{"compound": "Ba4Zn3Si5", "space_group": "P-6m2", "method": "ML-DFT-r2SCAN", "elastic shear modulus [GPa]": 33.9}